# Machine-learning estimates for possibly hypothetical materials (not simulated directly)

With ML-r2SCAN, we obtain for Li<sub>5</sub>Ir<sub>4</sub>H(0001) in P6<sub>3</sub>/mmc, #194 a surface energy γ of 0.86 J/m2.
With ML-HSE06, we obtain for amorphous Se92Mg8 oxide (remark: a learned potential made the glass) an estimated band gap E<sub>g</sub> including band-tail states of 4.22 eV.